Rough figures, taken from calculations and perturbed at random.

With exchange and correlation described by approximate hybrid DFT (HSE06), the E(solute in Si) − E(solute in Si₀.₇₅Ge₀.₂₅) for substitutional Se on Ge or Si sites at the Si/Si₀.₇₅Ge₀.₂₅(001) heterointerface (1.66×10¹⁴ cm⁻²) (remark: the alloy is an ordered stand-in) is 0.03 eV.
Result for a substitutional La impurity at the Hf site neighboring H at an interstitial site in ordered Hf₀.₅Zr₀.₅O₂ (Pc, ordered alloy), approximate hybrid DFT (HSE06) level, pair binding energy (positive if bound) for neutral defects: 4.68 eV.
With the approximate hybrid DFT (HSE06) functional, the energy difference ΔE (Si site in the bulk-like region of Si₀.₅Ge₀.₅ minus main interfacial site) for tin substituted for germanium or silicon at the interface of Si₀.₅Ge₀.₅ grown on Si(001) (1.69×10¹⁴ cm⁻²) (remark: the alloy is an ordered stand-in) works out to about 0.0 eV.
Applied to S on O's site next to Si on Ga's site in β-Ga2O3 (C2/m), approximate DFT (r2SCAN) gives the trap level Et − Ev (+3/+1) as 0.29 eV.
With the approximate hybrid DFT (HSE06) functional, the metastable trap depth Ec − Et (+5/+4) for C on O's site next to N on O's site in HfZrO4 (Pc, an ordered alloy) (remark: C_O–N_O(+5) may not be converged; a level of C_O–N_O may be missing) works out to about 1.82 eV.
[approximate DFT (r2SCAN)] The metastable trap level Et − Ev (0/-1) for an O vacancy neighboring an Y vacancy in cubic Y₂O₃ (Ia3̄) is about 0.4 eV.
Q: What is the approximate r2SCAN+rVV10 with HSE06 band edges band offset VBM(SiC) − VBM(InGaN₂) for SiC(111)B (F4̄3m) deposited on orthorhombic InGaN₂(100) [wurtzite (11-20)]? A: about 0.92 eV.
Result for As in place of Ge or Si at the interface of Si0.75Ge0.25 on Si(110) (0.6×10¹⁴ per cm²) (remark: the alloy is an ordered stand-in), approximate DFT (r2SCAN) level, segregation energy from bulk Si₀.₇₅Ge₀.₂₅: 0.09 eV.
For chalcopyrite AgAlTe₂(110) deposited on hexagonal MoSe₂(0001), approximate r2SCAN+rVV10 with HSE06 band edges gives the band offset VBM(AgAlTe₂) − VBM(MoSe₂) as about 0.0 eV.
Approximate DFT (r2SCAN) predicts the three-dimensional diffusion barrier (upper limit) for Cr diffusing interstitially in ordered Hf₀.₅Zr₀.₅O₂ (Pc, ordered ferroelectric, charge state 0, unpaired electrons: 2) (remark: If the spin changes on the way, to 4 unpaired electrons, the barrier in r2SCAN could be as low as 1.94 eV; If the spin changes on the way, to 4 unpaired electrons, the barrier in HSE06 could be as low as 1.79 eV) to be about 3.8 eV.
Q: What is the approximate PBE0 trap level Et − Ev (+1/0) for a substitutional F impurity at the O site neighboring a substitutional Mg impurity at the Al site in corundum (Al₂O₃)? A: about 0.76 eV.
In this work, the trap depth Ec − Et (+1/0) for a substitutional Ga impurity at the Al site neighboring a substitutional Mg impurity at the Al site in theta-Al₂O₃ at the approximate hybrid DFT (HSE06) level is about 6.70 eV.
The band offset VBM(Ba₃As₂O₈) − VBM(TlInSe₂) obtained with approximate r2SCAN+rVV10 with HSE06 band edges for rhombohedral Ba₃As₂O₈(0001) deposited on tetragonal TlInSe₂(110) is about -2.8 eV.
Estimated migration barrier along [0 0 1] for Br diffusing interstitially in GeO₂ (P3₁21, α-quartz, charge state +1) (approximate DFT (r2SCAN)): 1.0 eV.
Our approximate r2SCAN+rVV10 estimate of the ideal work of separation (unrelaxed) for 1L α-In₂Se₃ (octahedral In down) in contact with 1T-TaS₂ is 0.22 J m⁻².
In the case of substitutional B on Si site 1 of plane 5, with 4 Si nearest neighbors, in sample 14 of an amorphous Ti₀.₅₀Si₀.₅₀ contact to Si, the E_seg relative to the bulk from approximate r2SCAN (VASP, relaxed) is about -0.79 eV.
If approximate DFT (r2SCAN) is used for Li on Al's site next to O on N's site in wurtzite AlN (P63mc), the resulting lowest energy found at a separation of 4.37 Å relative to the nearest-neighbor pair (charge state -1) is 1.1 eV.
For WSeTe/PtTeSe bilayer (remark: unreliable, as it has next to no gap), approximate r2SCAN+rVV10 with HSE06 band edges gives the band offset CBM(WSeTe) − CBM(PtTeSe) as 1.3 eV.
